Estimates, from a fitted model

The room-temperature ML-estimated bulk modulus of P2Te2Se (R-3m) is 40.1 GPa.
The room-temperature ML-estimated bulk modulus of IrMn2N is 171 GPa.